Estimated by a model fitted to DFT

{"compound": "ferroelectric orthorhombic HfO2", "system": "Be on the Hf site beside Al in place of one Hf atom", "method": "estimated HSE06", "association energy for Al_Hf(-1) + Be_Hf(0) → Al_Hf–Be_Hf(-1) [eV]": 1.17}
{"compound": "4H-SiC", "system": "Be on C's site next to P on Si's site", "method": "ML-estimated HSE06", "pair binding energy at total charge +1 [eV]": 1.21}
{"compound": "wurtzite GaN", "system": "complex of a C_N substitution and an extra, interstitial carbon atom", "method": "ML-predicted HSE06", "defect-pair binding energy for C_N(-1) + C_i(+2) → C_N–C_i(+1) [eV]": 2.91}
{"compound": "β-Ga2O3", "system": "Al-on-Ga substitution paired with a single Co interstitial at nearest-neighbour distance", "method": "surrogate HSE06", "binding energy associated with Al_Ga(0) + Co_i(+1) → Al_Ga–Co_i(+1) [eV]": -0.04}
{"compound": "wurtzite AlN", "system": "Li_Al-P_N complex", "method": "estimated HSE06", "binding energy with pair and constituents neutral [eV]": 2.47}